Rough figures, taken from calculations and perturbed at random

Task: estimate the approximate HSE06 result for P on Te's site next to a vacancy of Zn in ZnTe in F-43m (remark: P_Te–v_Zn can rearrange into a lower defect).
Answer: pair binding energy (P_Te^-1 + Va_Zn^-2 -> (P_Te-Va_Zn)^-3, energy cost of separating the pair) -0.93 eV